Estimates for ideal, clean interfaces

Calculations on the TaC(100)/MgCu2(100) interface with ML-r²SCAN+rVV10 yield an interfacial work of separation of 2.24 J m⁻².
Calculations on the Ti4O5(001)/Rh(100) interface with ML-r²SCAN+rVV10 yield an interfacial work of separation of 3.76 J m⁻².
With ML-r²SCAN+rVV10, we obtain for the Zr3Te(101)/RuSb2(010) interface (remark: this method failed a lab check: work of separation) an interfacial work of separation of 2.48 J m⁻².
Calculations on the Co2MnSi(111)/Os(0001) interface with ML-r²SCAN+rVV10 yield an interfacial work of separation of 4.73 J m⁻².
With ML-r²SCAN+rVV10, we obtain for the HoTl(110)/Ti2AlC(0001) interface an interfacial work of separation of 3.01 J m⁻².
With ML-r²SCAN+rVV10, we obtain for the BaNbO3(100)/BAs(100) interface (remark: this method failed a lab check: work of separation) an interfacial work of separation of 2.01 J m⁻².
Calculations on I4/mmm TiH2(101) on Pm-3m SrZrO3(100) with ML-r²SCAN+rVV10 (remark: this method failed a lab check: work of separation) yield an interfacial work of separation of 1.16 J m⁻².
Calculations on the TmTl(110)/Na2O(110) interface with ML-r²SCAN+rVV10 (remark: this method failed a lab check: work of separation) yield an interfacial work of separation of 1.94 J m⁻².
Calculations on the NbC(100)/In(110) interface with ML-r²SCAN+rVV10 yield an interfacial work of separation of 1.01 J m⁻².
With ML-r²SCAN+rVV10, we obtain for Fm-3m Ni(110) on Fm-3m Ag(100) an interfacial work of separation of 2.77 J m⁻².
With ML-r²SCAN+rVV10, we obtain for the ThGe(100)/Pd2B(010) interface an interfacial work of separation of 2.46 J m⁻².
Calculations on Pm-3m RuAl(110) on R3c Ag3AsSe3(11-20) with ML-r²SCAN+rVV10 (remark: this method failed a lab check: work of separation) yield an interfacial work of separation of 1.91 J m⁻².
Calculations on the AlB2-type YSi2(11-20)/CdF2(111) interface with ML-r²SCAN+rVV10 (remark: this method failed a lab check: work of separation) yield an interfacial work of separation of 0.92 J m⁻².
With ML-r²SCAN+rVV10, we obtain for the TiC(100)/PtIn2(110) interface an interfacial work of separation of 1.72 J m⁻².
Calculations on the HfRu(110)/ZrSe3(001) interface with ML-r²SCAN+rVV10 (remark: this method failed a lab check: work of separation) yield an interfacial work of separation of 2.04 J m⁻².
With ML-r²SCAN+rVV10, we obtain for Cmcm TaB(010) on R-3m RbLuO2(10-14) (remark: this method failed a lab check: work of separation) an interfacial work of separation of 1.7 J m⁻².